{"formula": "a-Nb20Si18Se62", "xc": "ML-r2SCAN with HSE06's shift", "remark": "a learned potential made the glass; this method failed a lab check", "predicted optical gap E_opt from Tauc extrapolation [eV]": 1.72}
{"formula": "a-W12Ge41Sb9S38", "xc": "ML-r2SCAN with HSE06's shift", "remark": "a learned potential made the glass; this method failed a lab check", "predicted optical gap E_opt from Tauc extrapolation [eV]": 0.87}